# Properties predicted by machine learning for real and hypothetical materials

orthorhombic Al3KCN2 (space group Amm2), neutral missing N atom (V(N)), N-rich conditions / ML-r²SCAN / formation energy: 4.95 eV
La4IrPtAg2 (space group P2/m), neutral Pt vacancy, Pt-rich / ML-GGA-PBEsol / formation energy: 2.75 eV
cubic Rh-Al compound Rh3Al (space group Pm-3m), neutral missing Al atom (V(Al)), Al-rich conditions / ML-r²SCAN / formation energy: 3.78 eV
Rb3La2V3O12 (space group C2/c), neutral La vacancy, La-rich / ML-r²SCAN / formation energy: 14.34 eV
hexagonal platinum tantalum nitride Pt2Ta4N3 (space group P6_3/mmc), neutral missing N atom (V(N)), N-rich conditions / ML-r²SCAN / formation energy: 2.46 eV
LiHoO2 (space group P21/c), neutral Ho vacancy, Ho-rich / ML-r²SCAN / formation energy: 13.57 eV
trigonal Ag7LiAs8S8 (space group P-3), neutral missing S atom (V(S)), S-rich conditions / ML-r²SCAN / formation energy: 1.15 eV
tetragonal gallium aluminum phosphide Ga3AlP4 (space group I-42m), neutral missing Al atom (V(Al)), Al-rich conditions / ML-r²SCAN / formation energy: 5.27 eV
orthorhombic cerium molybdenum arsenide CeMoAs2 (space group Pnma), neutral missing As atom (V(As)), As-rich conditions / ML-r²SCAN / formation energy: 2.88 eV
hexagonal As2MnFe3 (space group P6_3/mmc), neutral missing Fe atom (V(Fe)), Fe-rich conditions / ML-r²SCAN / formation energy: 0.36 eV
RbLuP2O7 (space group P21/c), neutral O vacancy, O-rich / ML-r²SCAN / formation energy: 4.59 eV
orthorhombic calcium iridium oxide Ca2IrO4 (space group Cmmm), neutral missing O atom (V(O)), O-rich conditions / ML-r²SCAN / formation energy: 3.83 eV
Be4HgBi4Te7Se10 (space group I-4m2), neutral Te vacancy, Te-rich / ML-r²SCAN / formation energy: 0.70 eV
cubic Ca-Y-Cu-Zn compound CaYCuZn (space group F-43m), neutral missing Zn atom (V(Zn)), Zn-rich conditions / ML-r²SCAN / formation energy: 0.99 eV
Ta2Nb4PtAl (space group Pmmm), neutral Ta vacancy, Ta-rich / ML-r²SCAN / formation energy: 2.73 eV
hexagonal Sr-Cu-Bi compound SrCuBi (space group P6_3/mmc), neutral missing Bi atom (V(Bi)), Bi-rich conditions / ML-r2SCAN+rVV10 / formation energy: 3.63 eV
Mg3Al6Ag10B4 (space group P-6m2), neutral Mg vacancy, Mg-rich / ML-r²SCAN / formation energy: 1.07 eV
monoclinic Ni-Pd-Ga-Nb compound Ni2Pd4GaNb5 (space group P2_1), neutral missing Ni atom (V(Ni)), Ni-rich conditions / ML-r²SCAN / formation energy: 2.01 eV
tetragonal Ca-La-Mg compound Ca2LaMg5 (space group I4/mmm), neutral missing Mg atom (V(Mg)), Mg-rich conditions / ML-r²SCAN / formation energy: 0.84 eV
trigonal silver aluminum oxide Ag5Al2O4 (space group P-3m1), neutral missing O atom (V(O)), O-rich conditions / ML-r²SCAN / formation energy: 4.34 eV
trigonal KAsTeO6 (space group P312), neutral missing O atom (V(O)), O-rich conditions / ML-HSE06 / formation energy: 2.58 eV
rhombohedral thorium cobalt palladium selenide Th8Co3PdSe4 (space group R-3m), neutral missing Th atom (V(Th)), Th-rich conditions / ML-r2SCAN+rVV10 / formation energy: 3.00 eV
triclinic Mg2Ca3Sb2Se2 (space group P-1), neutral missing Ca atom (V(Ca)), Ca-rich conditions / ML-r²SCAN / formation energy: 3.84 eV
trigonal Zr8SiSe2S18 (space group P3m1), neutral missing S atom (V(S)), S-rich conditions / ML-r2SCAN+rVV10 / formation energy: 1.72 eV
orthorhombic zirconium gallium oxide ZrGaO3 (space group Pnma), neutral missing O atom (V(O)), O-rich conditions / ML-r²SCAN / formation energy: 4.78 eV
orthorhombic YNO3 (space group Pnma), neutral missing O atom (V(O)), O-rich conditions / ML-r²SCAN / formation energy: 3.04 eV
rhombohedral Zr-Be compound Zr2Be17 (space group R-3m), neutral missing Be atom (V(Be)), Be-rich conditions / ML-r²SCAN / formation energy: 2.11 eV
cubic magnesium oxide MgO (space group Fm-3m), neutral missing Mg atom (V(Mg)), Mg-rich conditions / ML-r²SCAN / formation energy: 9.26 eV
monoclinic Sr-Rh-Cd compound Sr2RhCd (space group P2_1/m), neutral missing Cd atom (V(Cd)), Cd-rich conditions / ML-r²SCAN / formation energy: 1.11 eV
orthorhombic bismuth yttrium oxide BiY7O12 (space group I2_12_12_1), neutral missing Bi atom (V(Bi)), Bi-rich conditions / ML-r²SCAN / formation energy: 4.77 eV
monoclinic sodium protactinium neptunium nitride Na3PaNp2N6 (space group C2/m), neutral missing N atom (V(N)), N-rich conditions / ML-r²SCAN / formation energy: 2.66 eV
tetragonal Nb-Pd compound Nb5Pd3 (space group I4/mcm), neutral missing Nb atom (V(Nb)), Nb-rich conditions / ML-r²SCAN / formation energy: 2.14 eV